Formula & Symmetry & Theory & Result \\
\hline
Zn$_3$ZrMg & Cmcm & ML-DFT-r2SCAN & ħω_p 3.8 eV \\
V$_2$TiO$_4$ & Fd$\bar{3}$m & ML-DFT-r2SCAN & clamped-ion permittivity ε$_∞$ computed with the r2SCAN functional 7.4 \\
Ti$_5$Cr$_4$ & Fm$\bar{3}$m & ML-DFT-r2SCAN & estimated VBM–CBM gap 0.0 eV \\
V$_3$Mg$_2$O$_2$N$_3$(001) surface & I4/mmm & ML-DFT-r2SCAN & work function Φ 2.6 eV \\